A machine-learned model estimated all of the following values to approximate the stated functional; they are not calculations or measurements. Some random noise has been added.

In the surrogate HSE06 description of a single H atom replacing O immediately neighbouring substitutional Y on the Sn site in SnO2, the neutral-state binding energy is 1.0 eV.
Entry for a pair of adjacent defects in MgO comprising C at a site normally held by O and F on the O sublattice: surrogate HSE06 neutral-pair binding energy = 4.8 eV.
For a defect pair in La2O3 (P-3m1) with Cr occupying one La site next to one Sc atom in an interstitial position, the neutral binding energy (referenced to the two isolated neutral defects, positive if pairing is favoured) expected from surrogate HSE06 is about 2.8 eV.
In the case of substitutional Zn placed at the amorphous HfO2-on-Ge(001) interface (remark: an idealized interface; a learned potential made the glass), the segregation energy (negative when the best interface site is more stable than a site inside the semiconductor) from surrogate r2SCAN is -0.5 eV.
As for Ta(110) bonded to SrF2(111) (fluorite structure) with Cl at an areal density of 8.7 nm^-2 in between (remark: not checked against measurements), the relaxed separation work (lower of the values for leaving the impurity on the film or on the substrate) with surrogate r2SCAN comes out at 0.1 J/m2.
For reference, the surrogate HSE06 attachment energy (one extra neutral interstitial joining a neutral cluster, positive if bound) for Si (Fd-3m) containing interstitial H attached to the Mg2V complex is 2.3 eV.
Checked the surrogate HSE06 pair stabilization energy (energy saved by combining two neutral defects into a neutral complex) for one Bi atom in place of a host Se atom in the first coordination shell of O at an interstitial site in zinc-blende ZnSe and got 1.4 eV.
As for an extra F atom between lattice sites paired with Ti on the Si sublattice at nearest-neighbour distance in silicon, the binding energy (drop in energy from two distant neutral defects to one neutral pair) with surrogate HSE06 comes out at about 1.5 eV.
The entry for W-ended tungsten carbide-type WC(0001) covered first with H at a dose of 8.0e14 cm^-2 and then with Os(0001) (remark: not checked against measurements) records the surrogate r2SCAN relaxed work of adhesion as about 3.9 J/m².
If surrogate HSE06 is used for a pair of adjacent defects in germanium comprising In at a site normally held by Ge and a substitutional Na atom, the resulting neutral complex binding energy is 0.83 eV.
If surrogate r2SCAN+rVV10 is used for the Ir(111)-on-anti-CdI2-type Ta2C(0001) interface carrying C at a coverage of 0.22 ML (remark: this method has passed no lab check, and failed one on pairs that react), the resulting work of separation after relaxation is 5.9 J/m².
For TiAl(101) bonded to polar orthorhombic hafnia-type HfO2(210) with 5.3 Al atoms per square nanometre in between (remark: this method failed a lab check: a work of adhesion's change between two substrates), the surrogate r2SCAN+rVV10 impurity-modified work of separation is 1.7 J/m2.
We consider a vacant site bordered by three Se in substitutional positions in silicon after capturing the Au_i defect (remark: all defects neutral), for which the surrogate HSE06 interstitial-to-cluster binding energy is 2.9 eV.
As for the V_Mg defect in MgO (Fm-3m) after capturing one Cu atom in an interstitial position, the pair binding energy (neutral charge states, negative if unbound) with surrogate HSE06 comes out at 8.62 eV.
For reference, the surrogate HSE06 total binding energy (neutral cluster relative to all its separate neutral parts, positive if bound) for a vacancy with three B and one Mg on neighbouring lattice sites in germanium is 1.4 eV.
Q: What is the surrogate HSE06 pairwise binding energy for Ge with Be at a site normally held by Ge sitting right next to Na at an interstitial site (remark: all defects neutral)? A: 1.11 eV.
[surrogate r2SCAN] The interface segregation energy (referenced to the dopant inside the semiconductor, negative if the best interface site attracts it) for one Co atom in an interstitial position where Lu meets Si(111) (remark: an idealized interface) is about -2.8 eV.
The interfacial work of separation (both surfaces relaxed, impurity retained by the one that binds it more strongly) that surrogate r2SCAN+rVV10 assigns to CuAu(101) on tugarinovite-type MoO2(-101) with 9.2 atoms/nm² of H trapped beneath the film (remark: this method has passed no lab check, and failed one on pairs that react) is 0.5 J/m2.
